monoclinic Rb3NpF7 [Cm] by ML-HSE06 -> estimated bandgap energy 4.3 eV
monoclinic BaMgTiSe4 [P2_1/m], (10-2)-oriented surface, from the bulk band edges by ML-r²SCAN+rVV10 -> ionisation energy 5.1 eV
a-Si–Al–O–N (27.8 at.% Si, 8.3 at.% Al, 55.6 at.% O and 8.3 at.% N) by ML-r²SCAN (remark: a learned potential made the glass) -> total dielectric constant (electronic + ionic) 5.1
rhombohedral Ag3BiPd6O2 [R-3m] by ML-r²SCAN+rVV10 -> E_f -0.2 eV/atom
rhombohedral La3Mg3Al10Fe7Ir2 [R3m], (10-14)-oriented surface by ML-r²SCAN -> surface energy σ 1.4 J m⁻²
amorphous Si9As9Sb82 by ML-HSE06 (remark: a learned potential made the glass) -> estimated bandgap without tail states 1.3 eV
film of orthorhombic TlF3(010) on orthorhombic BaZnF4(110) by ML-r²SCAN+rVV10 with HSE06 band edges -> valence band lineup (TlF3 measured from BaZnF4) -1.8 eV
orthorhombic MoOs [Pmma], (100)-oriented surface by ML-r²SCAN -> surface energy σ 2.8 J m⁻²
film of Au3Cu on Si(001), with segregated Sn by ML-r²SCAN -> γ_int 0.5 J m⁻²
monoclinic RbLiTi4Tl2O12 [C2/c] by ML-PBEsol (remark: without LO-TO splitting) -> highest-frequency Γ mode without LO–TO splitting 800 cm⁻¹
film of rhombohedral Ga2O3(01-12) on tetragonal BaTe2(101) by ML-r²SCAN+rVV10 with HSE06 band edges -> valence band lineup (Ga2O3 measured from BaTe2) -3.4 eV
orthorhombic CdBe2S3 [Fdd2] by ML-HSE06 -> electronic contribution to the dielectric constant 5.1